Estimated by a model fitted to DFT

4H-SiC, +2 state of diffusing Zr interstitials; ML-predicted HSE06; kinetic barrier to long-range diffusion 2.39 eV
monoclinic HfO2 (P21/c), Cu atom at an interstitial site next to interstitial Ni; ML-HSE06; binding energy with the Fermi level at the host's own trapped hole's level -1.6 eV
wurtzite AlN, one I atom in place of a host N atom and the Ga-on-Al substitution on neighbouring sites; ML-predicted HSE06; E_B (neutral) 0.48 eV
wurtzite GaN, Ga monovacancy next to the Cl interstitial; ML-estimated HSE06; binding energy (positive if they attract) (v_Ga(-2) + Cl_i(+1) → v_Ga–Cl_i(-1)) 3.93 eV